Surrogate-model predictions

Crystal, Theory, Remark, Result
K(110) on top of ReB₂(10−10), ML-estimated r2SCAN+rVV10, "this method has passed no lab check, and failed one on pairs that react", interfacial cleavage energy 1.58 J/m²
Pnma NiGe(101) on R-3m RbSmO2(10-14), ML-estimated r2SCAN+rVV10, this method failed a lab check: work of separation, work of separation (WoS) 1.29 J/m²
F-43m ScNiBi(100) covered by P4/nmm TmOI(001), ML-estimated r2SCAN+rVV10, -, work of separation (WoS) 0.71 J/m²
Im-3m Mo(100) on Fm-3m Co2FeAl(110), ML-estimated r2SCAN+rVV10, -, work of separation (WoS) 4.57 J/m²
F-43m ErNiSb(110) covered by P-42₁c Pd₄Se(110), ML-estimated r2SCAN+rVV10, this method failed a lab check: work of separation, work of separation (WoS) 3.09 J/m²
P6₃/mmc AgCoO₂(10-10) covered by P6₃/mmc V₂GaC(10-10), ML-estimated r2SCAN+rVV10, this method failed a lab check: work of separation, work of separation (WoS) 2.51 J/m²
Ta(110) on N-ended Ti3AlN(001) (antiperovskite structure), ML-estimated r2SCAN+rVV10, "this method has passed no lab check, and failed one on pairs that react", interfacial cleavage energy 3.81 J/m²
C2/m TaAs₂(20-1) covered by P4₁32 Ta₃Al₂C(100), ML-estimated r2SCAN+rVV10, -, work of separation (WoS) 2.88 J/m²
Pm-3m Ti₃AlC(100) covered by P-6m2 NbN(10-10), ML-estimated r2SCAN+rVV10, -, work of separation (WoS) 4.38 J/m²
Pm-3m CsPbBr₃(110) covered by Im-3 IrAs₃(110), ML-estimated r2SCAN+rVV10, -, work of separation (WoS) 0.79 J/m²
Y(0001) on CeO2(110) (fluorite structure), ML-estimated r2SCAN+rVV10, this method failed a lab check: a work of adhesion's change between two substrates, interfacial cleavage energy 3.43 J/m²
Im-3m Nb(100) on I4/mmm Bi2O2Te(103), ML-estimated r2SCAN+rVV10, this method failed a lab check: work of separation, work of separation (WoS) 2.83 J/m²
P-3m1 Sc₂C(01-11) covered by Fm-3m CoSi₂(111), ML-estimated r2SCAN+rVV10, -, work of separation (WoS) 3.07 J/m²
P4/nmm AgLaOS(001) covered by P-3m1 PdTe₂(0001), ML-estimated r2SCAN+rVV10, this method failed a lab check: work of separation, work of separation (WoS) 0.98 J/m²
P4/mmm CoPt(101) on P42/mnm IrO2(100), ML-estimated r2SCAN+rVV10, -, work of separation (WoS) 2.83 J/m²
Pm-3n V₃Sb(100) covered by I4/mcm Ta₅Ge₃(110), ML-estimated r2SCAN+rVV10, -, work of separation (WoS) 4.31 J/m²